Formula  Method  Remark  Result
Si0.75Ge0.25/GaAs0.875Sb0.125 heterostructure, (001) orientation, at the in-plane lattice constant of Si  ML-HSE06 with spin–orbit coupling  this method failed a lab check  valence band offset E_v(Si0.75Ge0.25) − E_v(GaAs0.875Sb0.125) -0.47 eV
InAs0.0625Sb0.9375/In0.6875Ga0.3125As heterostructure, (001) orientation, at the in-plane lattice constant of Zn0.375Cd0.625Se  ML-HSE06 with spin–orbit coupling  this method failed a lab check  valence band offset E_v(InAs0.0625Sb0.9375) − E_v(In0.6875Ga0.3125As) 1.06 eV